Estimated by a model fitted to DFT

{"compound": "hexagonal NbSe2(0001) deposited on orthorhombic ZrGe(010)", "method": "ML-r2SCAN+rVV10", "W_sep [J m⁻²]": 1.5}
{"compound": "monoclinic CuAl(10-1) deposited on tetragonal Ca3BN3(110)", "method": "ML-r2SCAN+rVV10", "remark": "this method failed a lab check: work of separation", "W_sep [J m⁻²]": 1.6}
{"compound": "R-3m RbLuS2(10-14) on P63/mmc WSe2(0001)", "method": "ML-r2SCAN+rVV10", "W_sep [J m⁻²]": 0.3}
{"compound": "tetragonal TiAl3(112) deposited on monoclinic MoO2(10-1)", "method": "ML-r2SCAN+rVV10", "W_sep [J m⁻²]": 2.8}
{"compound": "orthorhombic YGe(010) deposited on hexagonal Ti2AlN(10-10)", "method": "ML-r2SCAN+rVV10", "W_sep [J m⁻²]": 1.6}
{"compound": "orthorhombic LaRh(010) deposited on tetragonal AlInAs2(001) [zincblende (100)]", "method": "ML-r2SCAN+rVV10", "remark": "this method failed a lab check: work of separation", "W_sep [J m⁻²]": 1.9}
{"compound": "cubic ZrW2(100) deposited on cubic Nb3Pt(111)", "method": "ML-r2SCAN+rVV10", "W_sep [J m⁻²]": 5.2}
{"compound": "Fd-3m Lu2Sn2O7(110) on F-43m InAs(110)", "method": "ML-r2SCAN+rVV10", "W_sep [J m⁻²]": 0.8}
{"compound": "tetragonal TiH2(101) deposited on orthorhombic ScSi(001)", "method": "ML-r2SCAN+rVV10", "W_sep [J m⁻²]": 1.8}
{"compound": "hexagonal Zr(10-10) deposited on hexagonal WC(10-11)", "method": "ML-r2SCAN+rVV10", "W_sep [J m⁻²]": 4.6}
{"compound": "Hf(0001) on Si-ended Ti3SiC2(0001) (312 MAX structure)", "method": "ML-r2SCAN+rVV10", "remark": "this method has passed no lab check, and failed one on pairs that react", "W_sep [J m⁻²]": 4.4}
{"compound": "Pm-3n Cr3Si(100) on P63mc MgTe(10-10)", "method": "ML-r2SCAN+rVV10", "remark": "this method failed a lab check: work of separation", "W_sep [J m⁻²]": 1.4}